crystal  theory  remark  VBM of the first layer relative to the second layer [eV]
Al0.25Ga0.75As0.75P0.25/In0.0625Ga0.9375As0.875P0.125 heterojunction on GaAs(001)  ML-HSE06+SOC  this method failed a lab check  -0.19
InxAl1−xAs (x = 0.9375)/In0.4375Ga0.5625As0.125Sb0.875 heterojunction on GaSb(001)  ML-HSE06+SOC  this method failed a lab check  -0.66
In0.4375Ga0.5625As0.1875P0.8125/In0.125Al0.75Ga0.125P0.8125Sb0.1875 heterojunction on GaAs(001)  ML-HSE06+SOC  this method failed a lab check  0.04
In0.4375Al0.5625As0.25P0.75/In0.5Al0.1875Ga0.3125P heterojunction on GaSb(001)  ML-HSE06+SOC  this method failed a lab check  -0.09
GaAs/In0.375Ga0.625P0.9375Sb0.0625 heterojunction on InAs(001)  ML-HSE06+SOC  this method failed a lab check  0.21
In0.75Al0.25P/In0.25Ga0.75As0.5P0.5 on GaSb(001)  ML-HSE06+SOC  this method failed a lab check  -0.44
In0.5625Ga0.4375As/In0.25Al0.125Ga0.625As0.1875Sb0.8125 on GaSb(110)  ML-HSE06+SOC  this method failed a lab check  -0.37
In0.1875Al0.25Ga0.5625As/AlxGa1−xAs (x = 0.875) heterojunction on Si0.25Ge0.75(001)  ML-HSE06+SOC  this method failed a lab check  0.45
AlAs1−xSbx (x = 0.125)/Al0.25Ga0.75As0.3125Sb0.6875 heterojunction on In0.75Al0.25As(001)  ML-HSE06+SOC  this method failed a lab check  -0.60
HgxZn1−xTe (x = 0.5)/CdxMg1−xTe (x = 0.5625) heterojunction on Zn0.125Cd0.875Te(001)  ML-HSE06+SOC  this method failed a lab check  0.60
In0.1875Ga0.8125As0.625Sb0.375/In0.25Al0.625Ga0.125As heterojunction on InP(001)  ML-HSE06+SOC  this method failed a lab check  0.63
Al0.875Ga0.125N/In0.125Al0.375Ga0.5N on GaN(0001)  ML-HSE06+SOC  this method failed a lab check  -0.38